Estimated by a model fitted to DFT

* F-43m GaSb(110) on P63/mmc K3Bi(10-10): ML-predicted r2SCAN+rVV10 work of separation 0.39 J/m²
* orthorhombic BaAg$_2$ (011)/cubic SrO (100): ML-predicted r2SCAN+rVV10 (remark: this method failed a lab check: work of separation) work of separation 0.53 J/m²
* L12 ThRh$_3$ (111)/cubic BaSnO$_3$ (100): ML-predicted r2SCAN+rVV10 (remark: this method failed a lab check: work of separation) work of separation 2.3 J/m²
* fcc Rh (100)/cubic GaSb (100): ML-predicted r2SCAN+rVV10 (remark: this method failed a lab check: work of separation) work of separation 3.28 J/m²
* hexagonal NbN (10-10)/tetragonal Ag$_2$BaGeS$_4$ (110): ML-predicted r2SCAN+rVV10 (remark: this method failed a lab check: work of separation) work of separation 0.7 J/m²
* B2 PrMg (110)/cubic CdF$_2$ (111): ML-predicted r2SCAN+rVV10 (remark: this method failed a lab check: work of separation) work of separation 2.31 J/m²
* I4/mmm In(101) on I4/mmm Ba2HfS4(110): ML-predicted r2SCAN+rVV10 (remark: this method failed a lab check: work of separation) work of separation 0.49 J/m²
* trigonal HfTe$_2$ (0001)/SiC (111)A [F-43m]: ML-predicted r2SCAN+rVV10 (remark: this method failed a lab check: work of separation) work of separation 0.69 J/m²
* L12 HfIr$_3$ (100)/trigonal Te (10-10): ML-predicted r2SCAN+rVV10 (remark: this method failed a lab check: work of separation) work of separation 3.36 J/m²
* P63/mmc Nb2GaC(10-10) on Pnma PtGe(101): ML-predicted r2SCAN+rVV10 work of separation 2.17 J/m²
* B2 ErMg (110)/cubic SrMg (110): ML-predicted r2SCAN+rVV10 work of separation 1.47 J/m²
* fcc Co (110)/cubic LaNi$_2$ (110): ML-predicted r2SCAN+rVV10 work of separation 3.94 J/m²
* tetragonal YB$_4$ (100)/hexagonal TaSi$_2$ (0001): ML-predicted r2SCAN+rVV10 work of separation 2.94 J/m²
* tetragonal CuAl$_2$ (110)/cubic SrTl (111): ML-predicted r2SCAN+rVV10 work of separation 1.57 J/m²
* P4/mmm TaRu(111) on Fd-3m PrPt2(100): ML-predicted r2SCAN+rVV10 work of separation 4.18 J/m²
* L12 ThRh$_3$ (100)/hexagonal VB$_2$ (10-11): ML-predicted r2SCAN+rVV10 work of separation 4.44 J/m²
* cubic Ir (111)/cubic Ta$_3$Al$_2$C (110): ML-predicted r2SCAN+rVV10 work of separation 5.48 J/m²
* P63/mcm Mn5Ge3(10-10) on Pm-3n Cr3Si(110): ML-predicted r2SCAN+rVV10 work of separation 4.32 J/m²
* Im-3m Nb(110) on Im-3m Cr(110): ML-predicted r2SCAN+rVV10 work of separation 3.95 J/m²
* Im-3m Cr(100) on R-3 Ba2BiSbO6(10-14): ML-predicted r2SCAN+rVV10 (remark: this method failed a lab check: work of separation) work of separation 2.23 J/m²
* orthorhombic Ni$_3$B (011)/monazite NdPO$_4$ (010): ML-predicted r2SCAN+rVV10 (remark: this method failed a lab check: work of separation) work of separation 1.15 J/m²
* monoclinic LaTaO$_4$ (100)/rhombohedral NaLuS$_2$ (10-14): ML-predicted r2SCAN+rVV10 work of separation 1.15 J/m²
* Nb (110) bonded to Ta$_2$O$_5$ (111): ML-predicted r2SCAN+rVV10 (remark: this method failed a lab check: a work of adhesion's change between two substrates) work of separation 2.14 J/m²
* tetragonal Co$_2$B (101)/cubic V$_3$Si (111): ML-predicted r2SCAN+rVV10 work of separation 4.8 J/m²
* P6/mmm BaAg5(0001) on P63/mmc Be(10-10): ML-predicted r2SCAN+rVV10 work of separation 2.26 J/m²
* Fm-3m Ir2P(111) on R-3m Pt2Te3(0001): ML-predicted r2SCAN+rVV10 work of separation 2.02 J/m²
* tetragonal Ti$_2$N (210)/orthorhombic BaPdS$_2$ (110): ML-predicted r2SCAN+rVV10 (remark: this method failed a lab check: work of separation) work of separation 2.55 J/m²
* P4/mmm MnIr(110) on C2/m As2Te3(001): ML-predicted r2SCAN+rVV10 (remark: this method failed a lab check: work of separation) work of separation 2.62 J/m²
* cubic ScAl$_3$ (110)/tetragonal Nb$_4$O$_5$ (100): ML-predicted r2SCAN+rVV10 work of separation 2.64 J/m²
* monoclinic NdSe$_2$ (100)/tetragonal MgSiAs$_2$ (001): ML-predicted r2SCAN+rVV10 work of separation 0.68 J/m²
* hexagonal NbAu$_2$ (10-10)/cubic YIr$_2$ (110): ML-predicted r2SCAN+rVV10 work of separation 4.9 J/m²
* rhombohedral AgScO$_2$ (11-20)/tetragonal MgH$_2$ (100): ML-predicted r2SCAN+rVV10 work of separation 1.07 J/m²